Machine-learning estimates, not calculations

compound & theory & W$_{sep}$ [J m⁻²] \\
\hline
calcium(111) [Fm$\bar{3}$m]/thallium(0001) [P6$_{3}$/mmc] junction & ML-estimated r²SCAN+rVV10 & 1.3 \\
Pna21 BiInO3(100) on Fm-3m BaO(100) & ML-estimated r²SCAN+rVV10 & 0.8 \\